Predictions of a model fitted to DFT for possibly hypothetical materials (not first-principles results)

formula, theory, estimated first layer's gap [eV]
Al0.5625Ga0.4375P/In0.8125Ga0.1875As0.375P0.625 on GaP(001), ML-HSE06 + spin-orbit coupling, 2.2
"In0.25Al0.75Sb–In0.9375Al0.0625As0.6875Sb0.3125 heterointerface, (001) orientation, at the in-plane lattice constant of GaSb", ML-HSE06 + spin-orbit coupling, 1.3
"In0.25Al0.75As–Al0.1875Ga0.8125As0.875P0.125 heterointerface, (001) orientation, at the in-plane lattice constant of GaAs", ML-HSE06 + spin-orbit coupling, 1.8
"In0.8125Ga0.1875As–In0.875Ga0.125P heterointerface, (001) orientation, at the in-plane lattice constant of InP", ML-HSE06 + spin-orbit coupling, 0.42
"GaSb–In0.0625Al0.9375As heterointerface, (001) orientation, at the in-plane lattice constant of AlP0.3125Sb0.6875", ML-HSE06 + spin-orbit coupling, 0.7
"Al0.9375Ga0.0625Sb–GaP0.0625Sb0.9375 heterointerface, (001) orientation, at the in-plane lattice constant of GaSb", ML-HSE06 + spin-orbit coupling, 1.4
"In0.1875Ga0.8125Sb–In0.375Ga0.625As heterointerface, (001) orientation, at the in-plane lattice constant of InAs", ML-HSE06 + spin-orbit coupling, 0.44
"In0.5625Ga0.4375P–ZnS0.125Se0.875 heterointerface, (001) orientation, at the in-plane lattice constant of Al0.0625Ga0.9375As", ML-HSE06 + spin-orbit coupling, 1.9
"GaAs0.3125Sb0.6875–Hg0.25Cd0.3125Mg0.4375Se heterointerface, (110) orientation, at the in-plane lattice constant of GaSb", ML-HSE06 + spin-orbit coupling, 0.30
"In0.375Al0.375Ga0.25As–In0.125Al0.875As heterointerface, (110) orientation, at the in-plane lattice constant of InP", ML-HSE06 + spin-orbit coupling, 1.1
In0.4375Al0.5Ga0.0625Sb/In0.125Al0.875As0.375Sb0.625 on Hg0.3125Mg0.6875S(001), ML-HSE06 + spin-orbit coupling, 0.6
"GaAs–Al0.875Ga0.125As0.6875Sb0.3125 heterointerface, (001) orientation, at the in-plane lattice constant of GaAs", ML-HSE06 + spin-orbit coupling, 1.3
"In0.4375Ga0.5625As–In0.3125Ga0.6875As heterointerface, (001) orientation, at the in-plane lattice constant of Si0.25Ge0.75", ML-HSE06 + spin-orbit coupling, 0.8
"In0.25Ga0.75Sb–GaAs heterointerface, (110) orientation, at the in-plane lattice constant of InP", ML-HSE06 + spin-orbit coupling, 0.32
In0.4375Ga0.5625As/GaAs0.5625Sb0.4375 on GaSb(001), ML-HSE06 + spin-orbit coupling, 0.25
"InAs0.0625P0.9375–In0.125Al0.875As0.25Sb0.75 heterointerface, (001) orientation, at the in-plane lattice constant of InAs", ML-HSE06 + spin-orbit coupling, 0.9
"Al0.125Ga0.875As–Al0.8125Ga0.1875As heterointerface, (110) orientation, at the in-plane lattice constant of GaAs", ML-HSE06 + spin-orbit coupling, 1.4
"In0.75Ga0.25As0.8125Sb0.1875–In0.5Al0.5As0.625Sb0.375 heterointerface, (001) orientation, at the in-plane lattice constant of InAs", ML-HSE06 + spin-orbit coupling, 0.16
Al0.6875Ga0.3125As0.6875P0.3125/AlAs0.9375P0.0625 on GaAs(001), ML-HSE06 + spin-orbit coupling, 1.9
"In0.0625Al0.9375Sb–CdS0.375Se0.5Te0.125 heterointerface, (001) orientation, at the in-plane lattice constant of GaSb", ML-HSE06 + spin-orbit coupling, 1.4
"Zn0.375Cd0.625S–AlAs0.25P0.75 heterointerface, (001) orientation, at the in-plane lattice constant of InP", ML-HSE06 + spin-orbit coupling, 2.1
ZnSe/Al0.25Ga0.75As0.25P0.75 on GaAs(001), ML-HSE06 + spin-orbit coupling, 2.3
In0.125Ga0.875As0.25Sb0.75/In0.3125Al0.6875Sb on InAs(001), ML-HSE06 + spin-orbit coupling, 0.35
"In0.5625Ga0.4375As0.875P0.125–MgS0.375Se0.3125Te0.3125 heterointerface, (001) orientation, at the in-plane lattice constant of InP", ML-HSE06 + spin-orbit coupling, 0.7